Approximate values: calculated results with some random noise added.

The short answer is that the approximate HSE06 binding energy (positive if they attract) (between neutral defects) for a Sr_La-Sr_La pair in rhombohedral perovskite lanthanum aluminum oxide is about 0.5 eV.
If you need the binding energy (positive if they attract) (Cl_O(+1) + v_Zn(-2) → Cl_O–v_Zn(-1)) for a V_Zn-Cl_O pair in ZnO (zinc(II) oxide), approximate HSE06 gives about 2.0 eV.
The approximate r²SCAN (Ansatz, unrelaxed) number for the segregation energy from the bulk of interstitial B in the amorphous film of an a-Ti0.33(Si,Ge)0.67/Si0.5Ge0.5 contact (site 2, coordinated by 1 Ti, sample 4) is about -0.2 eV.
With exchange and correlation described by approximate r²SCAN, the transition level above valence band (0/-1) for a V_Si-V_N pair in β-trisilicon tetranitride (P63/m) is about 0.80 eV.
For I-42m Cu2CdSiTe4(001) on Pa-3 ZnSe2(100), we find the approximate r²SCAN+rVV10 with HSE06 band edges conduction offset (film less substrate) to be about -0.61 eV.
If approximate r²SCAN is used for the Cr–vacancy pair moving on the Ru sublattice in Ru (ruthenium metal), the resulting activation energy of diffusion is about 4.90 eV.
Next is beryllium sitting on aluminum or indium sites where the In0.5Al0.5As layer meets the underlying InP(001) (at a coverage of 0.72 × 10¹⁴ atoms cm⁻²), where approximate r²SCAN puts the segregation energy (from the interior of InP) at -0.10 eV.
Next is a H_i-O_As pair in GaAs (gallium(III) arsenide), where approximate HSE06 puts the metastable transition level below conduction band (+2/+1) at about 0.95 eV.
